A fitted model's guesses for materials that may not exist

Calculations on Ba8CdAs7Pt7Rh (P3m1) with ML-r²SCAN+rVV10 yield a bulk modulus B_0 of 71 GPa.
With ML-r²SCAN+rVV10, we obtain for RhLiGe4 (I4/mcm, No. 140) an estimated E_g of 0.0 eV.
Calculations on a-Sb34Ge5Se61 with ML-r²SCAN+rVV10 (remark: a learned potential made the glass) yield an energy of formation ΔE_f of -0.2 eV per atom.
Calculations on monolayer WS2 in contact with CoSi2(111) with ML-r²SCAN+rVV10 yield an unrelaxed work of separation W_sep of 0.4 J m⁻².
Calculations on MnZr2Mg (P4/mmm, No. 123) with ML-r2SCAN yield a formation enthalpy of 0.0 eV per atom.
Calculations on CePCl10 (P21/m) with ML-r²SCAN+rVV10 yield a formation enthalpy of -1.4 eV per atom.
With ML-r²SCAN+rVV10, we obtain for AgLiIF (I-42d, No. 122) an effective mass of holes of 1.4 mₑ.
Calculations on amorphous 79ZnO–11WO3–10SiO2 (mol%) with ML-r²SCAN+rVV10 (remark: a learned potential made the glass) yield a ρ of 5.6 g/cm³.
Calculations on Li on Ga's site in AgLiGa2S4 (I-4) with ML-HSE06 (remark: further charges may be stable) yield a (0/-1) defect level above the top of the valence band of 0.7 eV.
Calculations on Cu5Sc5SbP (I4/mcm, No. 140) with ML-r2SCAN yield a formation enthalpy of -0.6 eV per atom.
With ML-r²SCAN with HSE06 band edges, we obtain for ErS on 6H-SiC(000-1) (remark: this method failed a lab check; 4f levels left out) a Schottky barrier Φ_n of 2.6 eV.
Calculations on Re2FeAlN (C2/m) with ML-r2SCAN yield a shear modulus μ of 128 GPa.